Surrogate-model predictions for possibly hypothetical materials (not calculations)

Calculations on Cu₄LaAc₃Sr₄Se₄S₈ (No. 2) with ML-r2SCAN and r2SCAN+rVV10 yield an electronic contribution to the dielectric constant of 6.32.

Calculations on Ge4BiAu2S4O23 (C2/m) with ML-DFT-HSE06 yield an electronic contribution to the dielectric constant of 3.39.

With ML-DFT-r2SCAN, we obtain for Mg₃YCa₃NaS₈ (No. 15) a clamped-ion permittivity ε_∞ computed with the r2SCAN functional of 4.78.

Calculations on BiSn₂PSe₄ (No. 1) with ML-DFT-HSE06 yield an electronic contribution to the dielectric constant of 11.8.

With ML-DFT-r2SCAN, we obtain for Ag2HgSiO4 (I-42m) a clamped-ion permittivity ε_∞ computed with the r2SCAN functional of 5.41.

Calculations on Na2EuSiO4 (P3121) with ML-PBEsol+U yield an electronic contribution to the dielectric constant of 3.27.

Calculations on NiCuCo₂AlHfS₆ (No. 2) with ML-DFT-HSE06 yield an electronic contribution to the dielectric constant of 9.0.

Calculations on ordered In₀.₅Ga₀.₅AlTe₃ (No. 1) with ML-DFT-r2SCAN yield a clamped-ion permittivity ε_∞ computed with the r2SCAN functional of 8.01.

With ML-DFT-HSE06, we obtain for PtSr₄O₆ (No. 167) an electronic contribution to the dielectric constant of 4.01.

With ML-DFT-HSE06, we obtain for Ag2GeO3 (Cmc21) an electronic contribution to the dielectric constant of 4.26.

With ML-DFT-HSE06, we obtain for ordered Ba₀.₁₂₅Sr₁.₈₇₅In₂O₅ (No. 1) an electronic contribution to the dielectric constant of 3.81.

With ML-DFT-r2SCAN, we obtain for HgTl₂SiSe₄ (No. 121) a clamped-ion permittivity ε_∞ computed with the r2SCAN functional of 8.5.

Calculations on CuThYP₂S₈ (No. 1) with ML-DFT-r2SCAN yield a clamped-ion permittivity ε_∞ computed with the r2SCAN functional of 6.16.

Calculations on LaNbO4 (I41/amd) with ML-DFT-r2SCAN yield a clamped-ion permittivity ε_∞ computed with the r2SCAN functional of 3.68.

Calculations on La(CN2)Cl (P21/m) with ML-DFT-r2SCAN yield an electronic contribution to the dielectric constant of 4.33.

Calculations on AgNa₂KO₂ (No. 58) with ML-PBEsol+U yield an electronic contribution to the dielectric constant of 3.56.

Calculations on Fe₂CoO₄ (No. 227) with ML-r2SCAN+U and HSE06 yield an electronic contribution to the dielectric constant of 5.20.

Calculations on C₂H₅N₃S₂ (No. 4) with ML-DFT-HSE06 yield an electronic contribution to the dielectric constant of 3.28.

Calculations on OsTiTe (No. 216) with ML-DFT-r2SCAN yield an electronic contribution to the dielectric constant of 18.6.

Calculations on Cd3Ta2S8 (P-4n2) with ML-DFT-HSE06 yield an electronic contribution to the dielectric constant of 5.10.

With ML-DFT-HSE06, we obtain for Sr₆Te₂Se₃S (No. 12) an electronic contribution to the dielectric constant of 4.86.

Calculations on CuCNH₂S₂ (No. 19) with ML-DFT-HSE06 yield an electronic contribution to the dielectric constant of 4.48.

With ML-r2SCAN+rVV10 and PBEsol, we obtain for MgGdAuSe3 (Cmcm) an electronic contribution to the dielectric constant of 9.7.

Calculations on orthorhombic perovskite CrScO₃ with ML-HSE06, on the structure from r2SCAN+U yield an electronic contribution to the dielectric constant of 4.87.

With ML-r2SCAN and HSE06, we obtain for Hg₂Mn₂Y₃Se₂O₅F₃ (No. 156) an electronic contribution to the dielectric constant of 4.88.

With ML-DFT-HSE06, we obtain for CdRb₃H₅ (No. 140) an electronic contribution to the dielectric constant of 2.85.

Calculations on Nb₂TiMgO₈ (No. 1) with ML-DFT-HSE06 yield an electronic contribution to the dielectric constant of 4.73.

With ML-DFT-HSE06, we obtain for BiV₂Sb₂O₉ (No. 2) an electronic contribution to the dielectric constant of 5.21.

Calculations on Zr₃Sr₆O₁₀S₂ (No. 14) with ML-DFT-HSE06 yield an electronic contribution to the dielectric constant of 3.97.

Calculations on Zr₂Lu₂O₇ (No. 12) with ML-DFT-HSE06 yield an electronic contribution to the dielectric constant of 3.31.

Calculations on Sr₂Ca₂P₂O (No. 139) with ML-r2SCAN and r2SCAN+rVV10 yield an electronic contribution to the dielectric constant of 6.37.

With ML-DFT-r2SCAN, we obtain for TaZrN₃ (No. 8) an electronic contribution to the dielectric constant of 10.2.